Estimates from a network trained on simulations for materials that may not exist:

[an ML model of the study of a defect (r2SCAN, against HSE06's band edges, with one trapped carrier's self-interaction removed)] periclase (magnesium oxide), interstitial hydrogen (H_i) (remark: further charges may be stable): formation energy of the defect with the Fermi level at mid-gap, under growth conditions that favour it = 2.63 eV
[ML-r2SCAN with HSE06 band edges] K2Zn2Si3H4O11 (space group P2/c), interstitial Zn, in the growth that favours it most (remark: further charges may be stable): formation energy (E_F = E_g/2) = 2.89 eV
[ML-r2SCAN+rVV10 with HSE06 band edges] AgCuAl2Te4 (space group I-4), Gd on Cu's site, in the growth that favours it most (remark: further charges may be stable): formation energy (E_F = E_g/2) = 2.98 eV
[ML-r2SCAN with HSE06 band edges] rubidium indium oxide (RbInO2) (space group P3121, no. 152), barium at the rubidium position (Ba_Rb), optimal growth conditions for forming the defect (remark: further charges may be stable): formation energy (E_F = E_g/2) = -0.95 eV
[ML-r2SCAN with HSE06 band edges] Ba3As2S4O2 (space group I212121), As on S's site, in the growth that favours it most (remark: further charges may be stable): formation energy (E_F = E_g/2) = 1.63 eV
[ML-r2SCAN with HSE06 band edges] BaSrNi2O2Se2 (space group P3m1, no. 156), interstitial silver (Ag_i), optimal growth conditions for forming the defect (remark: further charges may be stable): formation energy (E_F = E_g/2) = 1.55 eV
[an ML model of the study of a defect (r2SCAN+rVV10, against HSE06's band edges)] Ag3SbTe2S2 (space group C2, no. 5), interstitial boron (B_i) (remark: further charges may be stable): formation energy of the defect with the Fermi level at mid-gap, under growth conditions that favour it = 2.34 eV
[ML-r2SCAN with HSE06 band edges] palladium tungsten oxide (Pd2WO4) (space group C2/c, no. 15), interstitial oxygen (O_i), optimal growth conditions for forming the defect (remark: further charges may be stable): formation energy (E_F = E_g/2) = 1.60 eV
[ML-r2SCAN with HSE06 band edges] Zn2(CrO4)(OH)2 (space group C2/c), N on O's site, in the growth that favours it most (remark: further charges may be stable): formation energy (E_F = E_g/2) = 3.85 eV
[ML-r2SCAN with HSE06 band edges] gadolinium oxynitrate (space group Cmme, no. 67), interstitial oxygen (O_i), optimal growth conditions for forming the defect (remark: further charges may be stable): formation energy (E_F = E_g/2) = 2.61 eV
[an ML model of the study of a defect (r2SCAN+rVV10, against HSE06's band edges, with one trapped carrier's self-interaction removed)] CdBe4Te5 (space group I-4m2), Y on Cd's site (remark: further charges may be stable): formation energy of the defect with the Fermi level at mid-gap, under growth conditions that favour it = 2.17 eV
[ML-r2SCAN with HSE06 band edges] barium orthotitanate (space group P21/c, no. 14), interstitial oxygen (O_i), optimal growth conditions for forming the defect (remark: further charges may be stable): formation energy (E_F = E_g/2) = 0.72 eV
[ML-r2SCAN with HSE06 band edges] strontium phosphate (space group R-3m, no. 166), chlorine at the oxygen position (Cl_O), optimal growth conditions for forming the defect (remark: further charges may be stable): formation energy (E_F = E_g/2) = 2.87 eV
[ML-r2SCAN+rVV10 with HSE06 band edges] Rb3PaGe2BSe8 (space group Fdd2), Sr on Rb's site, in the growth that favours it most (remark: further charges may be stable): formation energy (E_F = E_g/2) = 0.97 eV
[ML-r2SCAN+rVV10 with HSE06 band edges] Te2O (space group P63mc, no. 186), nitrogen at the oxygen position (N_O), optimal growth conditions for forming the defect (remark: further charges may be stable): formation energy (E_F = E_g/2) = 2.64 eV
[ML-r2SCAN with HSE06 band edges] PrCuSe2 (space group P21/c), Se vacancy, in the growth that favours it most (remark: further charges may be stable): formation energy (E_F = E_g/2) = 2.69 eV
[an ML model of the study of a defect (r2SCAN, against HSE06's band edges)] lanthanum oxide (space group P-3m1, no. 164), interstitial bromine (Br_i) (remark: further charges may be stable): formation energy of the defect with the Fermi level at mid-gap, under growth conditions that favour it = 4.50 eV
[ML-r2SCAN+rVV10 with HSE06 band edges] ordered GaSb0.25As0.75 (space group P-43m, no. 215), sulfur at the antimony position (S_Sb), optimal growth conditions for forming the defect (remark: further charges may be stable): formation energy (E_F = E_g/2) = 0.45 eV
[ML-r2SCAN with HSE06 band edges] strontium zirconium oxide (Sr2Zr7O16) (space group R-3, no. 148), antimony at the oxygen position (Sb_O), optimal growth conditions for forming the defect (remark: further charges may be stable): formation energy (E_F = E_g/2) = 3.74 eV
[ML-r2SCAN with HSE06 band edges] copper molybdenum oxide (Cu2MoO4) (space group Fddd, no. 70), carbon at the oxygen position (C_O), optimal growth conditions for forming the defect (remark: further charges may be stable): formation energy (E_F = E_g/2) = 5.49 eV
[ML-r2SCAN+rVV10 with HSE06 band edges] niobium sulfide (NbS4) (space group C2/c, no. 15), nitrogen at the sulfur position (N_S), optimal growth conditions for forming the defect (remark: further charges may be stable): formation energy (E_F = E_g/2) = 2.50 eV
[ML-r2SCAN with HSE06 band edges] magnesium diselenite (space group Pbcn, no. 60), interstitial hydrogen (H_i), optimal growth conditions for forming the defect (remark: further charges may be stable): formation energy (E_F = E_g/2) = 1.30 eV
[ML-r2SCAN with HSE06 band edges] H5ReO6 (space group C2/m, no. 12), hydrogen-site vacancy (V_H), optimal growth conditions for forming the defect (remark: further charges may be stable): formation energy (E_F = E_g/2) = 1.66 eV
[ML-r2SCAN with HSE06 band edges] Sc4GeS8 (space group C2/m, no. 12), scandium-site vacancy (V_Sc), optimal growth conditions for forming the defect (remark: further charges may be stable): formation energy (E_F = E_g/2) = 1.79 eV
[ML-r2SCAN with HSE06 band edges] Sr2MgTeO6 (space group C2/m, no. 12), aluminum at the magnesium position (Al_Mg), optimal growth conditions for forming the defect (remark: further charges may be stable): formation energy (E_F = E_g/2) = 0.16 eV
[ML-r2SCAN with HSE06 band edges] RhSb5O12 (space group R-3m, no. 166), oxygen-site vacancy (V_O), optimal growth conditions for forming the defect (remark: further charges may be stable): formation energy (E_F = E_g/2) = 1.55 eV
[ML-r2SCAN with HSE06 band edges] lutetium manganese tantalum oxide (Lu12MnTa3O28) (space group C2, no. 5), manganese-site vacancy (V_Mn), optimal growth conditions for forming the defect (remark: further charges may be stable): formation energy (E_F = E_g/2) = 4.68 eV
[ML-r2SCAN+rVV10 with HSE06 band edges] cadmium selenide (space group P3221, no. 154), interstitial cadmium (Cd_i), optimal growth conditions for forming the defect (remark: further charges may be stable): formation energy (E_F = E_g/2) = 0.06 eV
[ML-r2SCAN with HSE06 band edges] lithium oxide (space group Fm-3m, no. 225), germanium at the oxygen position (Ge_O), optimal growth conditions for forming the defect (remark: further charges may be stable): formation energy (E_F = E_g/2) = 5.17 eV
[ML-r2SCAN with HSE06 band edges] KEu(SeO4)2 (space group P-1, no. 2), europium-site vacancy (V_Eu), optimal growth conditions for forming the defect (remark: further charges may be stable): formation energy (E_F = E_g/2) = 3.66 eV
[ML-r2SCAN+rVV10 with HSE06 band edges] BaB2Se4 (space group Cc, no. 9), neodymium at the barium position (Nd_Ba), optimal growth conditions for forming the defect (remark: further charges may be stable): formation energy (E_F = E_g/2) = 1.69 eV
[ML-r2SCAN+rVV10 with HSE06 band edges] Cd2TeSe (space group Cmc21), Te vacancy, in the growth that favours it most (remark: further charges may be stable): formation energy (E_F = E_g/2) = 1.50 eV